Estimated by a model fitted to DFT

ML-r²SCAN+rVV10 predicts that the Li₃N(112̄0) [P6/mmm]/ZnO(112̄0) [P6₃mc] interface has a work of separation of 1.87 J/m². ML-r²SCAN+rVV10 predicts that Pm-3m HfRu(100) on P-4m2 AlGaAs2(001) [zincblende (100)] (remark: this method failed a lab check: work of separation) has a work of separation of 2.94 J/m². ML-r²SCAN+rVV10 gives Pnma ThSe2(100) on Pnma MgB4(101) a work of separation of 1.63 J/m². ML-r²SCAN+rVV10 predicts that the C(0001) [P6₃/mmc]/Li₂ZrF₆(101̄1) [P3̄1m] interface (remark: this method failed a lab check: work of separation) has a work of separation of 0.21 J/m². ML-r²SCAN+rVV10 predicts that the Mn₂Au(103) [I4/mmm]/Nb₃Sn(111) [Pm3̄n] interface has a work of separation of 2.91 J/m². ML-r²SCAN+rVV10 gives Pm-3n Mo3Ga(100) on P4/mbm Nb3Si2(100) a work of separation of 4.64 J/m². ML-r²SCAN+rVV10 predicts that the HfH₂(101) [I4/mmm]/La₂BiO₂(103) [I4/mmm] interface has a work of separation of 1.29 J/m². ML-r²SCAN+rVV10 predicts that the Ti₅Si₃(0001) [P6₃/mcm]/GeSb₂Te₄(0001) [R3̄m] interface (remark: this method failed a lab check: work of separation) has a work of separation of 2.13 J/m².